Machine-learning estimates, not calculations

Within surrogate HSE06, the Al-In pair (Al_Zr–In_Zr) in monoclinic zirconium dioxide (space group P2_1/c) is found to have an Eb for (Al_Zr–In_Zr)× formed from Al_Zr× + In_Zr× (isolated defects minus complex) of 1.53 eV.
Within estimated HSE06, the Mg-P pair (Mg_Mo–P_S) in 2H-molybdenum disulphide is found to have an Eb for (Mg_Mo–P_S)′ formed from Mg_Mo× + P_S′ (isolated defects minus complex) of 1.07 eV.
Within ML-HSE06, the Ca-Cl pair (Ca_Ga–Cl_Sb) in zinc-blende gallium antimonide (space group F-43m) is found to have an Eb for (Ca_Ga–Cl_Sb)′ formed from Ca_Ga′ + Cl_Sb× (isolated defects minus complex) of 0.91 eV.
Within surrogate HSE06, the C-Mg pair (C_N–Mg_B) in h-boron nitride is found to have an Eb for (C_N–Mg_B)• formed from C_N× + Mg_B• (isolated defects minus complex) of 1.3 eV.